Estimates, from a fitted model

Columns: ML-estimated thermal conductivity [W/(m K)]; ML-estimated enthalpy of formation ΔH_f [eV/atom]; ML-estimated highest Γ-point phonon frequency [cm-1]; ML-estimated compression modulus [gigapascals]
Zr<sub>1.12</sub>Ir<sub>0.9506</sub>Rh<sub>0.0294</sub>Bi<sub>0.9</sub>: 4.27 -0.79 216 150
Na2HfTeO6: 3.46 -2.33 838 140
Ba<sub>4</sub>As<sub>2.5</sub>Sb<sub>0.1</sub>: 0.77 -1.24 168 33.2
NdSbSe<sub>2</sub>O: 1.47 -1.73 414 61
ordered Mg<sub>2</sub>Sn<sub>0.75</sub>Si<sub>0.25</sub>: 3.84 -0.26 254 44.9
RhBrO (Pmmn): 9.8 -0.73 594 34.8
La<sub>2</sub>CoRhO<sub>6</sub>: 2.48 -2.50 615 155
Ti<sub>0.91</sub>Si<sub>0.09</sub>N: 28.9 -1.71 657 295
H<sub>12</sub>C<sub>4</sub>SeO<sub>3</sub>: 1.58 -0.39 3422 13.6
YTbS₃: 1.52 -2.36 340 80
Ag<sub>2</sub>CuO<sub>2</sub>: 2.20 -0.41 569 95
Ba7CaIr3F28: 1.24 -3.25 619 47.0
AlSiTe<sub>3</sub>: 1.24 -0.37 537 32.1
CdAgAs: 1.19 -0.08 173 71
Br13Cs9Zn2: 0.429 -1.90 166 12.0
Tb<sub>3</sub>O<sub>4</sub>: 5.7 -3.84 561 142
TmCuSb: 8.2 -0.72 187 77
KTaSe3: 0.76 -1.08 260 28.4
Mg2Ge0.16Si0.84: 4.27 -0.25 286 55
Te<sub>0.95</sub>O<sub>0.05</sub>: 1.27 -0.06 246 20.5
CuBiSBr<sub>2</sub> (Cmcm): 0.72 -0.55 284 34.2
LaCr<sub>1.36</sub>Sn<sub>0.64</sub>S<sub>4</sub>: 1.01 -1.36 367 74
TmPdSb: 3.04 -1.19 174 100
TbCr<sub>6</sub>S<sub>8</sub> (R-3): 1.61 -1.07 369 82